Machine-learning estimates, not calculations

ML-predicted HSE06 gives the As_O-Ga_Ti pair in rutile TiO2 a binding energy of the complex formed via As_O(+5) + Ga_Ti(-1) → As_O–Ga_Ti(+4) of 1.02 eV.
surrogate HSE06 gives an interstitial H atom in the first coordination shell of Si substituting for Ti in tetragonal SrTiO3 a stabilization energy of the pair in Si_Ti(0) + H_i(+1) → Si_Ti–H_i(+1) of 0.08 eV.
surrogate HSE06 predicts that Re on Al's site next to interstitial C in wurtzite AlN has a fixed-charge binding energy for Re_Al(0) + C_i(0) → Re_Al–C_i(0) of 2.48 eV.
surrogate HSE06 gives Mn on Al's site next to Nb on Al's site in θ-Al2O3 a binding energy (attraction positive) for Mn_Al(-1) + Nb_Al(+1) → Mn_Al–Nb_Al(0) of 0.89 eV.
ML-estimated HSE06 gives Na on Hf's site next to Se on O's site in monoclinic HfO2 an energy lowering upon pairing, Na_Hf(-1) + Se_O(+4) → Na_Hf–Se_O(+3) of 4.62 eV.
ML-estimated r2SCAN predicts that In interstitial with charge +3 in SiC (4H) has an energy barrier for diffusion (excluding formation) of 2.22 eV.
ML-predicted HSE06 gives one H atom in an interstitial position adjacent to the F-on-N substitution in BN (F-43m) a reaction energy gain for F_N(+1) + H_i(0) → F_N–H_i(+1) of 3.72 eV.
ML-estimated HSE06 predicts that Cl migration by the interstitial mechanism in MgO (Fm-3m) (rock-salt, charge -1) has a migration barrier of 1.44 eV.
surrogate HSE06 predicts that Mg on Hf's site next to Mn on Zr's site in Hf0.5Zr0.5O2 in hafnia's polar orthorhombic form, with Hf and Zr in alternate (001) planes has a binding energy of the -3 complex of -0.1 eV.
ML-estimated HSE06 predicts that P on Ge's site next to interstitial Ni in alpha-quartz GeO2 (P3121) has a binding energy evaluated at the host's own trapped hole's level of -4.82 eV.
ML-estimated HSE06 predicts that the nearest-neighbour configuration of interstitial F and the Y-on-Zn substitution in sphalerite (ZnS) (remark: shallow levels aren't counted) has a ε(+1/0) measured down from the conduction band edge of 3.3 eV.
ML-estimated HSE06 gives Fe atom at an interstitial site in the +1 charge state in LiTaO3 (R3c) (rhombohedral) a diffusion barrier of 1.02 eV.
surrogate HSE06 predicts that Ba on Zr's site next to Y on Zr's site in monoclinic ZrO2 has a binding energy of the neutral pair of 0.66 eV.
ML-estimated HSE06 predicts that Al on Si's site next to As on Si's site in beta-Si3N4 has a neutral binding energy of 4.13 eV.
estimated hybrid DFT (HSE06) gives the complex formed by a selenium-for-sulfur substitution and vanadium at an interstitial site in 2H-WS₂ (P6₃/mmc, No. 194) (remark: shallow levels aren't counted) a (1+/2+) double donor level above the valence band of 0.65 eV.
surrogate HSE06 gives the Sr_In-Y_In complex in bixbyite In2O3 an energy released by the reaction Sr_In(+1) + Y_In(0) → Sr_In–Y_In(+1) of 0.16 eV.
ML-HSE06 predicts that a nearest-neighbor pair of interstitial C and substitutional As on the Si sublattice in zinc-blende SiGe (F-43m) (an ordered alloy) has a binding energy of the pair in charge state +1 of 0.24 eV.
ML-predicted HSE06 predicts that Cd on Sc's site next to Y on Sc's site in bixbyite Sc2O3 (remark: shallow levels aren't counted) has a position of the +1/0 level above the VBM of 0.75 eV.
surrogate HSE06 gives the Ge_Cd-V_Cd pair in the 0 charge state in CdTe (zinc-blende) a migration barrier of 1.82 eV.
ML-r2SCAN gives Co atom at an interstitial site in the +1 charge state in GaSb (zinc-blende) an energy barrier for diffusion (excluding formation) of 0.45 eV.
ML-predicted HSE06 predicts that a Cl atom at an interstitial site beside Be in place of one Ga atom in zinc-blende GaP (remark: shallow levels aren't counted) has a -1/-2 thermodynamic level (from VBM) of 1.76 eV.
surrogate HSE06 gives Al on Hf's site next to Y on Si's site in HfSiO4 (I41/amd) (remark: shallow levels aren't counted) a E(+2/+1) − E_VBM of 0.22 eV.
ML-predicted r2SCAN predicts that La_i carrying total charge +3 in BeO (wurtzite) has an activation energy for migration of 2.34 eV.
estimated HSE06 predicts that the Ni_i defect adjacent to the As vacancy in zinc-blende GaAs (F-43m) has a binding energy with the Fermi level at mid-gap of 0.98 eV.